Machine-learning estimates, not calculations

Br on O's site next to Sn on Hf's site in monoclinic HfO2 in P21/c was studied in ML-estimated DFT-HSE06, where its binding energy ((Br_O–Sn_Hf)′′′ from Br_O′ + Sn_Hf′′, isolated defects minus complex) equals 0.58 eV.
Within ML-DFT-HSE06, Si_N–Ca_Al in aluminium nitride (remark: shallow levels aren't counted) is found to have an E(-1/-2) - E_VBM of 3.47 eV.
Within estimated DFT-HSE06, Feᵢ–Fᵢ in monoclinic gallia (remark: shallow levels aren't counted) is found to have an acceptor ionization energy (0/-1) of 4.12 eV.
La on Hf's site next to a vacancy of Zr in HfZrO4 in Pc (an ordered alloy) was studied in estimated DFT-HSE06, where its binding energy ((La_Hf–V_Zr)• from La_Hf• + V_Zr×, isolated defects minus complex) equals 1.56 eV.
Within estimated DFT-HSE06, Ca_Zr–Ba_Zr in monoclinic zirconium oxide is found to have a binding energy (EF = Ev + Eg/2, isolated defects minus complex) of -0.45 eV.
Within estimated DFT-HSE06, W interstitial migration in 3C-carborundum (net charge 0) is found to have a migration barrier of 2.36 eV.
Te_O–C_O in sinoite (disilicon dinitride oxide) was studied in ML-predicted DFT-HSE06 (remark: shallow levels aren't counted), where its E(-1/-2) - E_VBM equals 4.1 eV.
Within estimated DFT-HSE06, Naᵢ–S_Si in elemental silicon is found to have a binding energy (p-type limit, EF = Ev, isolated defects minus complex) of -0.68 eV.
Feᵢ–S_O in theta-aluminium oxide in C2/m was studied in ML-predicted DFT-HSE06, where its binding energy ((S_O–Feᵢ)•••• from S_O•• + Feᵢ••, isolated defects minus complex) equals -1.2 eV.
Within estimated DFT-HSE06, C on Si's site next to Na on Si's site in alpha-quartz SiO2 in P3221 is found to have a binding energy ((C_Si–Na_Si)× from C_Si× + Na_Si×, isolated defects minus complex) of 1.89 eV.
V_N–Mg_Ga in gallium mononitride was studied in ML-predicted DFT-HSE06, where its binding energy ((Mg_Ga–V_N)•• from Mg_Ga′ + V_N•••, isolated defects minus complex) equals 1.63 eV.
Within ML-predicted DFT-HSE06, Ta_Ga–Sb_Ga in gallium monoarsenide is found to have a binding energy (n-type limit, EF = Ec, isolated defects minus complex) of 0.22 eV.